## orthorhombic ZnAl₂GeSb₄ in Pmn2₁, Sb antisite on the Al site
ML-DD-RSH-CAM results
remark: further charges may be stable
ε(+/0) − Ev: 0.71 eV